1. BaSrRu3O8 (201) (#12), from the bulk band edges: ML-r2SCAN+U ionization energy 4.46 eV
2. SrZrB2S6 (01-12) (#148), from the bulk band edges: ML-HSE06 hybrid DFT ionization energy 7.11 eV
3. Mg2AuGaSe4 (I-42m), (001) surface, from the bulk band edges: ML-r2SCAN+rVV10 ionization energy 6.53 eV
4. CuScSnTeS2 (010) (#63), from the bulk band edges: ML-r2SCAN meta-GGA ionization energy 4.29 eV
5. ZnSiSb2 (I-42d), (001) surface, from the bulk band edges: ML-HSE06 hybrid DFT ionization energy 4.92 eV
6. Ti2Si4O9 (12-1) (#2), from the bulk band edges: ML-HSE06 hybrid DFT ionization energy 5.01 eV
7. MgRh2O4 (Pmmn), (010) surface, from the bulk band edges: ML-HSE06 hybrid DFT ionization energy 5.15 eV
8. cubic perovskite KUO3 (221), from the bulk band edges: ML-r2SCAN+U ionization energy 4.65 eV
9. zinc nitride (Zn3N2) (#194), (11-20)-oriented surface, from the bulk band edges: ML-r2SCAN meta-GGA ionization energy 4.46 eV
10. FeCrO4F (20-1) (#12), from the bulk band edges: ML-r2SCAN meta-GGA ionization energy 8.90 eV
11. SrAgSb (Pnma), (012) surface, from the bulk band edges: ML-HSE06 hybrid DFT ionization energy 3.24 eV
12. magnesium metagermanate (MgGeO3) (#148), (10-14)-oriented surface, from the bulk band edges: ML-r2SCAN+U ionization energy 8.40 eV
13. ZnZrV2O8 (0001) (#164), from the bulk band edges: ML-r2SCAN meta-GGA ionization energy 8.06 eV
14. Sr3ZnTcO6 (12-32) (#167), from the bulk band edges: ML-r2SCAN meta-GGA ionization energy 3.70 eV
15. Mg2HgMn2Te5 (I-4m2), (103) surface, from the bulk band edges: ML-HSE06 hybrid DFT ionization energy 5.96 eV
16. KCuCrF6 (111) (#15), from the bulk band edges: ML-HSE06 hybrid DFT ionization energy 7.91 eV
17. Mg2InAsTe2 (111) (#36), from the bulk band edges: ML-r2SCAN+rVV10 ionization energy 5.68 eV
18. NiY7Br12 (P21/c), (001) surface, from the bulk band edges: ML-r2SCAN+rVV10 ionization energy 3.72 eV
19. BaGa4Nb2O12 (101) (#87), from the bulk band edges: ML-HSE06 hybrid DFT ionization energy 7.23 eV
20. CoSnF6 (110) (#2), from the bulk band edges: ML-r2SCAN+U ionization energy 8.51 eV
21. lithium tantalate (LiTaO3) (#161), (11-23)-oriented surface, from the bulk band edges: ML-HSE06 hybrid DFT ionization energy 8.89 eV
22. CdAl4P4Se (R3), (10-14) surface, from the bulk band edges: ML-r2SCAN meta-GGA ionization energy 5.92 eV
23. KNaLi6Si2O8 (C2/m), (001) surface, from the bulk band edges: ML-HSE06 hybrid DFT ionization energy 5.40 eV
24. MgIn8HgS14 (01-11) (#164), from the bulk band edges: ML-HSE06 hybrid DFT ionization energy 6.76 eV
25. Zn2CoO4 (001) (#122), from the bulk band edges: ML-r2SCAN+U ionization energy 6.67 eV
26. Mg2In5Ni3Br9F6 (C2), (010) surface, from the bulk band edges: ML-r2SCAN+rVV10 ionization energy 5.80 eV
27. BaGa2Sn3Se10 (0001) (#147), from the bulk band edges: ML-r2SCAN+rVV10 ionization energy 5.32 eV
28. ScTa3O9 (10-2) (#4), from the bulk band edges: ML-r2SCAN meta-GGA ionization energy 8.13 eV
29. Li5NbO5 (C2/m), (110) surface, from the bulk band edges: ML-HSE06 hybrid DFT ionization energy 6.50 eV
30. Sr2Hf3O8 (100) (#12), from the bulk band edges: ML-HSE06 hybrid DFT ionization energy 4.32 eV
31. SrCrTeO6 (0001) (#149), from the bulk band edges: ML-r2SCAN meta-GGA ionization energy 3.56 eV
32. NaSiB6 (110) (#1), from the bulk band edges: ML-HSE06 hybrid DFT ionization energy 4.65 eV